trigonal SrMg2As2(10-11) with a rhombohedral GeSb2Te4(0001) overlayer; ML-r²SCAN+rVV10 with HSE06 band edges; conduction offset (film less substrate) -1.8 eV
cubic C(100) with a tetragonal Cu2ZnGeS4(001) overlayer; ML-r²SCAN+rVV10 with HSE06 band edges; conduction offset (film less substrate) -3.0 eV